Values estimated by a neural network for materials that may not exist.

KIn3Cl4 [P42mc]
functional: ML-r2SCAN+rVV10
predicted electronic band gap: 1.7 eV

MgIn2Cu [Pm-3m]
functional: ML-r2SCAN meta-GGA
predicted electronic band gap: 0.0 eV

Al2Co2Si4Ni4W3 [P42/m]
functional: ML-r2SCAN meta-GGA
predicted electronic band gap: 0.0 eV

Bi30CaO8Se40Tc [P1, triclinic]
functional: ML-r2SCAN+rVV10
predicted electronic band gap: 0.7 eV

Rb3CsBe2F8 [C2/m]
functional: ML-r2SCAN meta-GGA
predicted electronic band gap: 7.5 eV

Ir2LaMoTi [Cmme, orthorhombic]
functional: ML-r2SCAN meta-GGA
predicted electronic band gap: 0.0 eV

La3Si2 [Immm, orthorhombic]
functional: ML-r2SCAN meta-GGA
predicted electronic band gap: 0.0 eV

NbO5Sr2 [P-3m1, trigonal]
functional: ML-r2SCAN+U
predicted electronic band gap: 1.3 eV

CaHf2MgN4 [R-3m, rhombohedral]
functional: ML-r2SCAN meta-GGA
predicted electronic band gap: 1.3 eV

Cu4GaY [F-43m, cubic]
functional: ML-r2SCAN meta-GGA
predicted electronic band gap: 0.0 eV

Ca2Rh5ScSi2 [P4/mbm, tetragonal]
functional: ML-r2SCAN meta-GGA
predicted electronic band gap: 0.0 eV

LaY7Nb8O32 [C2]
functional: ML-r2SCAN meta-GGA
predicted electronic band gap: 4.2 eV